formula; space group; case; theory; remark; result
hafnium sulfide (HfS2); Fd-3m; Na_i, in the growth that favours it most; ML-r2SCAN with HSE06 band edges; further charges may be stable; ΔHf (EF = E_VBM + Eg/2) -0.8 eV
calcium aluminum oxide (Ca11Al14O32); C2; Br_O, in the growth that favours it most; ML-r2SCAN with HSE06 band edges; further charges may be stable; ΔHf (EF = E_VBM + Eg/2) 0.0 eV
As4S4; P21/c; O_S; an ML model of the study of a defect (r2SCAN+rVV10, against HSE06's band edges); further charges may be stable; formation energy of the defect with the Fermi level at mid-gap, under growth conditions that favour it 0.4 eV
HfMnSi2O7; C2; Hf_Si, in the growth that favours it most; ML-r2SCAN with HSE06 band edges; further charges may be stable; ΔHf (EF = E_VBM + Eg/2) 1.5 eV